About these data: all values are estimated by a machine-learned model of the named method and are neither calculated nor measured. Some random noise has been added.

[ML-estimated r2SCAN] The segregation energy (dopant energy at the best interface site minus that inside the semiconductor) for the Be_Si substitutional defect at the buried interface of amorphous Ti0.6Zn0.4O1.6-covered SiGe(001) (remark: an idealized interface; a learned potential made the glass) is about -1.15 eV.
Evaluating the interface segregation energy (referenced to the dopant inside the semiconductor, negative if the best interface site attracts it) for Bi at a site normally held by Si in the interfacial region of YRh5/Si(110) (remark: an idealized interface) with ML-estimated r2SCAN gives about -1.1 eV.
In ML-estimated r2SCAN, the solute segregation energy (energy with the dopant at its preferred interface site less that with it in the semiconductor) associated with an interstitial Zr atom at the plane of contact between NiZn and Si(001) (remark: an idealized interface) is about -2.7 eV.
Density functional theory with ML-estimated r2SCAN puts the interfacial segregation energy for an interstitial Ti atom in the interfacial region of Sc3Si5/SiGe(110) (remark: an idealized interface) at about -1.9 eV.
According to ML-estimated r2SCAN, the segregation energy (final minus initial energy as the dopant leaves the semiconductor interior for the best interface site) for the amorphous Tb2O3/Si(001) heterointerface hosting one Hf atom in an interstitial position (remark: an idealized interface; a learned potential made the glass) equals -5.0 eV.
The table lists the ML-estimated r2SCAN interface segregation energy (referenced to the dopant inside the semiconductor, negative if the best interface site attracts it) for an extra Cu atom between lattice sites placed at the Pt3Si-on-Ge(111) interface (remark: an idealized interface) as -1.8 eV.
When substitutional In on the Ge site located at the Ge(001)/V boundary (remark: an idealized interface) is treated with ML-estimated r2SCAN, the interface segregation energy is -0.4 eV.
Note that the ML-estimated r2SCAN segregation energy (best interface site versus semiconductor bulk, negative values favour pile-up) for an interstitial H atom at the buried interface of Ca5Ge3-covered Ge(001) (remark: an idealized interface) is -1.42 eV.
The interfacial segregation energy for a single N interstitial at the interface of Si(111) with an overlayer of Pt2Ga3 (remark: an idealized interface), according to ML-estimated r2SCAN, is -1.5 eV.
At the ML-estimated r2SCAN level, the interface segregation energy (referenced to the dopant inside the semiconductor, negative if the best interface site attracts it) for Al at an interstitial site located at the Si(111)/K boundary (remark: an idealized interface) is -2.88 eV.
